Compound, Symmetry, Case, Functional, Ionization potential [eV]
hexagonal Ta2Cs3Cl9(10-10), #194, from the bulk band edges, ML-r2SCAN+rVV10, 3.8
SrNi2Ti2O7, Fmm2, "(101) surface, from the bulk band edges", ML-HSE06, 6.3
tetragonal CdZn3Se4(1 0 2), #121, from the bulk band edges, ML-HSE06, 6.3
tetragonal ReLi8Cs3O10(1 1 0), #121, from the bulk band edges, ML-r2SCAN, 2.7
cubic AlIn3As4(1 0 0), #215, from the bulk band edges, ML-HSE06, 5.0
triclinic Y2B8O15(1 0 0), #2, from the bulk band edges, ML-r2SCAN, 7.4
BaMgCdSe2S, Cmc21, "(010) surface, from the bulk band edges", ML-r2SCAN+rVV10, 6.0
Bi4TeS5, C2/m, "(001) surface, from the bulk band edges", ML-r2SCAN, 5.8
triclinic NbLi3O4(1 0 0), #2, from the bulk band edges, ML-r2SCAN, 6.4
monoclinic C6H12ClNO3(0 1 0), #4, from the bulk band edges, ML-r2SCAN+rVV10, 6.5
monoclinic Ta2O5(0 0 1), #15, from the bulk band edges, ML-HSE06, 9.2
triclinic Al8In3BP12(0 1 1), #1, from the bulk band edges, ML-HSE06, 5.9